Output of a DFT surrogate for real and hypothetical materials:

Formula; Theory; Remark; Predicted Tauc band gap [eV]
S-Ge-Se glass (18 at.% Ge and 18 at.% Se, balance S); ML-r2SCAN with HSE06's shift; "a learned potential made the glass; this method failed a lab check"; 2.21
Ta-Si-Lu-O glass (cation ratio Ta:Si:Lu = 74:16:10); ML-r2SCAN with HSE06's shift; "a learned potential made the glass; this method failed a lab check"; 4.81